# Learned estimates of DFT results for materials that may not exist

ScMg<sub>3</sub>As<sub>3</sub> (10-10) surface (space group P6<sub>3</sub>mc, no. 186)
functional: ML-r2SCAN meta-GGA
VBM depth below vacuum: 4.47 eV

ordered In<sub>0.875</sub>Al<sub>0.125</sub>As (space group P2<sub>1</sub>2<sub>1</sub>2, no. 18)
functional: ML-HSE06 hybrid DFT
predicted bandgap energy: 0.71 eV